ML-hybrid DFT (HSE06) gives Li5IrPt4Zn6 (F-43m) a predicted band gap of 0.00 eV.